These calculated values have been blurred a little, so none is exact.

Note on Ca on Hf's site next to N on O's site in monoclinic HfO2 (P21/c): E_rel (lowest found at r = 4.6 Å, q = -3, zero at the nearest pair) with approximate DFT (r2SCAN) is about -0.28 eV.
We consider a pair made of an O vacancy and a substitutional F impurity at the O site in rutile tin dioxide (P4_2/mnm, tetragonal), for which the approximate DFT (r2SCAN) E_rel (lowest found at r = 4.71 Å, q = +3, zero at the nearest pair) is -0.02 eV.
For a pair made of a substitutional Si impurity at the As site and a substitutional Be impurity at the B site in cubic boron arsenide, the E_rel (lowest found at r = 3.97 Å, q = -2, zero at the nearest pair) at the approximate DFT (r2SCAN) level of theory is about -0.82 eV.
The approximate DFT (r2SCAN) number for the E_rel (lowest found at r = 3.23 Å, q = 0, zero at the nearest pair) of a pair made of a substitutional In impurity at the Ga site and a substitutional As impurity at the N site in wurtzite gallium nitride is about -0.49 eV.
Note on a pair made of a substitutional Na impurity at the Zn site and a substitutional Cl impurity at the O site in zincite (zinc oxide): E_rel (lowest found at r = 3.79 Å, q = 0, zero at the nearest pair) with approximate DFT (r2SCAN) is 0.48 eV.
